Estimates, from a fitted model

# ML-estimated refractive index; ML-estimated melting point T_m [K]; ML-estimated band gap E_g [eV]; ML-estimated thermal conductivity k [W/(m K)]
Cs5H14Ga3 = 1.7 599 5.04 1.38
(NH4)2SnF6 = 1.4 504 6.89 1.95
Sr1.97B0.03CuSbO6 = 2.2 1702 2.17 3.07
ZrSrSi3O9 = 1.7 1899 6.59 2.52
Pb0.589Cd0.292Sr0.119F1.9Cl0.1 = 1.7 989 5.09 0.59
SbS = 4.0 866 1.29 1.44
RhAgF4 (I41/a) = 1.9 889 2.78 1.51
YPrO3 = 2.1 2425 5.32 2.38